Estimates for ideal, clean interfaces

{"formula": "V₃B₄(001) grown on CuGaS₂(110)", "xc": "ML-predicted r2SCAN+rVV10", "remark": "this method failed a lab check: work of separation", "ideal work of separation (W_sep) [J/m^2]": 2.51}
{"formula": "Ti₅Si₄(001) grown on AgI(100)", "xc": "ML-predicted r2SCAN+rVV10", "remark": "this method failed a lab check: work of separation", "ideal work of separation (W_sep) [J/m^2]": 1.63}
{"formula": "Ru(10-10) grown on NdPdBi(110)", "xc": "ML-predicted r2SCAN+rVV10", "remark": "this method failed a lab check: work of separation", "ideal work of separation (W_sep) [J/m^2]": 3.05}
{"formula": "Ta₅N₆(0001) grown on PdSb₂(111)", "xc": "ML-predicted r2SCAN+rVV10", "ideal work of separation (W_sep) [J/m^2]": 2.29}
{"formula": "film of Ca(111) on molybdenum disilicide-structured MoSi₂(001)", "xc": "ML-predicted r2SCAN+rVV10", "remark": "this method has passed no lab check, and failed one on pairs that react", "separation work [J/m^2]": 2.69}
{"formula": "Ru₂Si(010) grown on RbO(011)", "xc": "ML-predicted r2SCAN+rVV10", "remark": "this method failed a lab check: work of separation", "ideal work of separation (W_sep) [J/m^2]": 0.55}
{"formula": "SrSn(111) grown on Ti₂N(111)", "xc": "ML-predicted r2SCAN+rVV10", "ideal work of separation (W_sep) [J/m^2]": 2.15}
{"formula": "Be(10-10) grown on MgWO₄(110)", "xc": "ML-predicted r2SCAN+rVV10", "remark": "this method failed a lab check: work of separation", "ideal work of separation (W_sep) [J/m^2]": 1.2}